All results below come from a machine-learned surrogate that estimates what the named method would give; none is a calculation or measurement. Some random noise has been added.

Our ML-predicted r2SCAN estimate of the energy of segregation (dopant at the optimal interface site minus dopant in the semiconductor) for the In_Si substitutional defect at the buried interface of TiAl (L10)-covered Si(110) (remark: an idealized interface) is -1.0 eV.
Using ML-predicted HSE06, we find that the defect-pair binding energy (all species neutral, positive for attraction) for a single Nb interstitial and an interstitial Hf atom on neighbouring sites in SiGe, ordered as zinc blende (the real alloy is random) is 1.56 eV.
The ML-predicted HSE06 pair dissociation energy (energy needed to split the neutral pair into isolated neutral defects) for the Zr_i defect adjacent to the C_i defect in ZnSe is about 4.04 eV.
ML-predicted r2SCAN predicts the relaxed work of separation (impurity left on the energetically preferred surface) for In(101) bonded to tungsten carbide-type TaN(10-10) with Zr at a dose of 7.1e14 cm^-2 in between (remark: not checked against measurements) to be 2.2 J/m².
The ML-predicted HSE06 prediction for the defect-defect binding energy of the Au_i defect next to the Co_i defect in AlAs (F-43m) (remark: all defects neutral) is 1.19 eV.
We report the ML-predicted HSE06 total vacancy-dopant binding energy for a vacant site bordered by two Be and one Sn in substitutional positions in Si (Fd-3m) (remark: all defects neutral) as 3.93 eV.
For Ca on the Zn sublattice in the first coordination shell of Pd occupying one Zn site in ZnTe, the ML-predicted HSE06 binding energy (neutral pair relative to its separate neutral parts, positive if bound) is 0.4 eV.
The ML-predicted HSE06 functional places the association energy (energy released on pairing, with all species neutral) for a single Ag atom replacing Zn in the first coordination shell of a single O vacancy in crystalline InGaZnO4, with Ga and Zn ordered in rows at about 3.0 eV.
